# Estimates from a network trained on simulations

La2MnSb6U3 [I4/mmm] / ML-r2SCAN / colour CIELAB (L*): 70.2
CdCePd [P-62m] / ML-r2SCAN / colour CIELAB (L*): 77.8